Surrogate-model predictions

When a single O vacancy and substitutional Re on the Zr site side by side in monoclinic ZrO2 is calculated with ML-HSE06 (remark: shallow levels aren't counted), the transition level above valence band (-1/-2) is 4.75 eV.